Rough figures, taken from calculations and perturbed at random.

The approximate r2SCAN (VASP, relaxed, spin orbit: False) functional places the electron barrier height shift for the Sn impurity occupying Si site 7 in the amorphous Ti<sub>0.62</sub>Si<sub>0.38</sub> contact film on Si (sample 2, neighbouring atoms: 7 Ti and 3 Si) at about -0.10 eV.
Estimated E<sub>seg</sub> (relative to bulk Al<sub>0.5</sub>Ga<sub>0.5</sub>As) for the P-on-As substitutional defect at the interface of Al<sub>0.5</sub>Ga<sub>0.5</sub>As on (001)-oriented GaAs (1.56×10¹⁴ atoms/cm²) (approximate HSE06): -0.03 eV.
The approximate HSE06 data give the E<sub>mig</sub> for 3D diffusion for diffusion of the Al<sub>Zn</sub>-V<sub>Zn</sub> complex in zinc blende ZnTe (F-43m, singly negative) as about 1.8 eV.
For a system consisting of the complex formed by C incorporated on the O sublattice and Y incorporated on the Hf sublattice in ferroelectric orthorhombic HfO<sub>2</sub> (remark: the host may rearrange around C_O–Y_Hf(+3)), the approximate HSE06 metastable E<sub>CBM</sub> - E(4+/3+) is 4.61 eV.
For a system consisting of the complex formed by Mg incorporated on the Sc sublattice and Zr incorporated on the Sc sublattice in cubic Sc<sub>2</sub>O<sub>3</sub> (Ia-3), the approximate PBE0 E(1+/0) - E<sub>VBM</sub> is about 1.2 eV.
The approximate r2SCAN functional places the E<sub>mig</sub> for 3D diffusion for interstitial Hf (Hf<sub>i</sub>) diffusion in corundum Al<sub>2</sub>O<sub>3</sub> (R-3c, net charge +4) (remark: 1 of the search's elastic bands or relaxations gave no result, which could hide a lower path) at 4.6 eV.
The E<sub>seg</sub> (relative to bulk Si<sub>0.75</sub>Ge<sub>0.25</sub>) obtained with approximate r2SCAN for Cl (interstitial) at the boundary between the Si<sub>0.75</sub>Ge<sub>0.25</sub> layer and the underlying Si(110) (0.6×10¹⁴ atoms/cm²) (remark: the alloy is an ordered stand-in) is about 0.0 eV.
We consider I4/mmm WSi2(110) on P-3m1 Pr2O3(0001) (remark: this method failed a lab check: work of separation), for which the approximate r2SCAN+rVV10 interface separation energy is 1.28 J/m².
For reference, the approximate r2SCAN with HSE06 band edges Schottky barrier to the conduction band for LaPt2 on GaN(0001) (remark: this method failed its lab check) is about 1.5 eV.
If you need the relative energy of the most stable configuration found at 4.43 Å separation (q = -1, closest pair set to zero) for the complex formed by N incorporated on the O sublattice and Ti incorporated on the Hf sublattice in Hf1 O4 Zr1 (Pc, ordered mixed crystal), approximate r2SCAN gives about 0.0 eV.
In this work, the binding energy (positive if bound) for neutral pair from neutral constituents for the complex formed by Al incorporated on the Mg sublattice and interstitial H in Mg1 O1 (Fm-3m) at the approximate HSE06 level is about 2.9 eV.
The approximate dielectric-dependent hybrid + SOC number for the band offset VBM(first layer) − VBM(second layer) of the YScO<sub>3</sub>/BiGa<sub>x</sub>In<sub>1−x</sub>O<sub>3</sub> (x = 0.5) heterojunction, coherently strained to (001)-oriented KTaO<sub>3</sub> is -0.53 eV.
The binding energy (positive if bound) for neutral pair from neutral constituents that approximate HSE06 assigns to the complex formed by Sc incorporated on the Ga sublattice and Si incorporated on the Ga sublattice in hexagonal GaN is about 0.3 eV.
With exchange and correlation described by approximate r2SCAN, the segregation energy per point defect for a Ru (11-23) grain boundary with interstitial S at sites 1 and 2, a vacancy at the loose site and substitutional C at the tight site is about -1.70 eV.
If approximate r2SCAN is used for largely disordered Y3Tl on amorphous HfSiO4 (remark: a learned potential made the glass), the resulting W<sub>sep</sub> (unrelaxed) is 3.2 J/m².
For MoTeS on HfSe2, approximate r2SCAN+rVV10 with HSE06 band edges gives the band offset CBM(top layer) − CBM(bottom layer) as 0.0 eV.
Result for Ti<sub>3</sub>Au in contact with diamond(100) (remark: this method failed its lab check), approximate r2SCAN with HSE06 band edges level, Schottky barrier to the conduction band: about 4.37 eV.
